Machine-learning estimates, not calculations

1. lanthanum lutetium oxide (100) (Pnma) deposited on zinc gallate (110) (Fd-3m): ML-predicted r2SCAN+rVV10 work of separation W_sep 2.52 J m-2
2. titanium monoboride (101) (Pnma) deposited on gallium(001) (Cmce): ML-predicted r2SCAN+rVV10 work of separation W_sep 3.59 J m-2
3. ZrW2(110) (Fd-3m) deposited on Zr5Si3(10-10) (P6_3/mcm): ML-predicted r2SCAN+rVV10 work of separation W_sep 5.64 J m-2
4. I41/amd YSi2(103) on R-3m Y2C(0001): ML-predicted r2SCAN+rVV10 work of separation W_sep 2.2 J m-2